These calculated values have been blurred a little, so none is exact

| Formula | Case | Method | Remark | Result |
|---|---|---|---|---|
| zinc-blende GaAs | S on As's site next to Zn on Ga's site | approximate HSE06 | - | Fermi-level-dependent binding energy at mid-gap 0.54 eV |
| β-Ga2O3 | single C atom replacing O immediately neighbouring the Cl_O substitutional defect | approximate HSE06 | C_O–Cl_O(+5) may not be converged; the host may rearrange around C_O–Cl_O(+5) | location of ε(+5/+1) above the valence band edge 1.95 eV |
| 4H-SiC | C interstitial beside a Mg atom occupying a Si site | approximate HSE06 | Mg_Si–C_i can rearrange into a lower defect | +1/0 transition level relative to the CBM (downward) 2.51 eV |
| wurtzite ZnO | vacancy on the Zn site beside a Cl atom occupying an O site | approximate HSE06 | - | transition level for 0/-1 relative to the VBM 0.97 eV |